Output of a DFT surrogate (not first-principles results)

Compound, Method, Grain boundary segregation free energy [eV]
Be solute in Ni at 800 K, ML-DFT-r2SCAN, -0.38
In solute in Ir at 900 K, ML-DFT-r2SCAN, -0.77
Sn in Au at 650 K, ML-DFT-r2SCAN, -0.33
Ge solute in Co at 900 K, ML-DFT-r2SCAN, -0.32
Cl in Pd at 900 K, ML-DFT-r2SCAN, -0.80
S solute in Ti at 550 K, ML-DFT-r2SCAN, -0.50
Au solute in Ir at 550 K, ML-DFT-r2SCAN, -0.71
Sb in Ru at 850 K, ML-DFT-r2SCAN, -0.76
Tl solute in Ru at 800 K, ML-DFT-r2SCAN, -0.95
N solute in Ti at 600 K, ML-DFT-r2SCAN, -0.06
Hg solute in Co at 500 K, ML-DFT-r2SCAN, -0.72
Nb solute in W at 650 K, ML-DFT-r2SCAN, -0.32
Ga in Cu at 500 K, ML-DFT-r2SCAN, -0.23
Ti solute in Cu at 800 K, ML-DFT-r2SCAN, -0.42
Ca solute in Ta at 600 K, ML-DFT-r2SCAN, -1.18
Ti solute in Pt at 800 K, ML-DFT-r2SCAN, 0.03